# Properties predicted by machine learning

According to ML-r2SCAN, KAcSnO4 (I4mm) has a CBM effective mass of 0.4 mₑ.